Estimates from a network trained on simulations for real and hypothetical materials

When fluorine at the oxygen position in rhombohedral GaAlO3 in R32 is calculated with ML-r²SCAN with HSE06 band edges (remark: further charges may be stable), the donor level (+/0) above Ev is 5.8 eV.
We ran ML-r²SCAN with HSE06 band edges on a fluorine-site vacancy in hexagonal SrAl(BO3)F2 in P-62c (remark: further charges may be stable) and found that its donor level (+/0) above Ev is 6.2 eV.
We ran ML-HSE on interstitial oxygen in trigonal GaTiAsO6 in P-31c (remark: further charges may be stable) and found that its donor level (+/0) above Ev is 1.4 eV.
We ran ML-r²SCAN with HSE06 band edges on iodine at the tellurium position in orthorhombic iron ditelluride in Pnnm (remark: further charges may be stable) and found that its donor level (+/0) above Ev is 0.6 eV.
When Se on Ba's site in BaNiScSe3 in P-1 is calculated with ML-HSE (remark: further charges may be stable), the donor level (+/0) above Ev is 0.2 eV.
We ran ML-HSE on fluorine at the sulfur position in orthorhombic barium titanium trisulfide in Pnma (remark: further charges may be stable) and found that its donor level (+/0) above Ev is 1.0 eV.
When La on Sr's site in BaSr2O3 in P-3m1 is calculated with ML-r²SCAN with HSE06 band edges (remark: further charges may be stable), the donor level (+/0) above Ev is 4.1 eV.
We ran ML-DD-RSH-CAM on molybdenum at the vanadium position in cubic Cu3VS4 in P-43m (remark: further charges may be stable) and found that its donor level (+/0) above Ev is 1.3 eV.